Surrogate-model predictions for real and hypothetical materials (not simulated directly)

interface between Ni₂In₃ and GaAs(110); ML-r²SCAN with HSE06 band edges (remark: this method failed a lab check); Schottky barrier Φn 0.72 eV
La₂Ti₂SiO₉ (10-1) surface (C2/m), from the bulk band edges; ML-r2SCAN; IP 6.83 eV
RhTa₃O₉ (C2/c); ML-r2SCAN; effective mass of a hole (m*h) 3.5 m₀
glassy Si₉₂H₈ (mass density 2.303 g cm⁻³); ML-r²SCAN+rVV10 (remark: a learned potential made the glass); formation energy E_f 0.27 eV per atom
Cu(001) bonded to KBr(001) (rock salt structure); ML-r²SCAN+rVV10 with HSE06 band edges; Schottky barrier Φn 2.13 eV
Zr₂Ru₄Pt₃ (Fd-3m), neutral ruthenium vacancy (V_Ru), Ru-rich; ML-r2SCAN; formation energy 1.10 eV
SrHfO3/K0.5Na0.5SbO3 on AgNbO3(001); an ML model of a dielectric-dependent hybrid with spin–orbit coupling (remark: this method failed a lab check); VBO (SrHfO₃ relative to K₀.₅Na₀.₅SbO₃) 0.28 eV
SmMn6Al2Ir2Pd9 (Cm); ML-r2SCAN; modulus of elasticity in shear 58 GPa
glassy (Ta₂O₅)₀.₃₀₇(TiO₂)₀.₅₄(Bi₂O₃)₀.₁₅₃; ML-r2SCAN (remark: a learned potential made the glass); low-frequency dielectric constant 25.3
BaSr₄Pt₃ (P4/nmm); ML-r2SCAN; predicted band gap 0.00 eV
Ga₃InN₄ (Pm), nitrogen vacancy (V_N); ML-HSE06 (remark: further charges may be stable); (0/−1) defect level above the top of the valence band 2.50 eV
KLuS₂(0001) [R-3m]/KO(011) [Immm] heterostructure, fit 2; ML-r²SCAN+rVV10 with HSE06 band edges; VBO (KLuS₂ relative to KO) -0.20 eV
Ag(110) [Fm-3m] on top of Cs₂ZrCl₆(110) [Fm-3m]; ML-r²SCAN+rVV10 with HSE06 band edges (remark: this method failed a lab check); Schottky barrier Φn 0.62 eV
P21/c Sr2B2O5(101) on Pnma YAlO3(001), fit 3; ML-r²SCAN+rVV10 with HSE06 band edges; VBO (Sr₂B₂O₅ relative to YAlO₃) -0.45 eV
RbO(011) [Immm]/Ag₂BaSnSe₄(001) [I222] heterostructure; ML-r²SCAN+rVV10 with HSE06 band edges; VBO (RbO relative to Ag₂BaSnSe₄) 0.01 eV
LiNb₂FeMoO₉ (Fdd2); ML-r2SCAN; formation energy from the elements -2.45 eV per atom